Estimated by a model fitted to DFT

Calculations on P6422 TaSi2(10-10) on Fd-3m YPt2(110) with ML-r²SCAN+rVV10 yield a work per unit area to separate the interface into two free surfaces of 3.72 J/m2. With ML-r²SCAN+rVV10, we obtain for a Li (110) coating on NbB (111) (remark: this method has passed no lab check, and failed one on pairs that react) a reversible work per unit area to separate the interface into two free surfaces of 2.16 J/m2. With ML-r²SCAN+rVV10, we obtain for ScPt3 (110) deposited on IrO2 (100) a work per unit area to separate the interface into two free surfaces of 3.18 J/m2. Calculations on TaNi3 (010) deposited on Ru (10-10) with ML-r²SCAN+rVV10 yield a work per unit area to separate the interface into two free surfaces of 5.31 J/m2.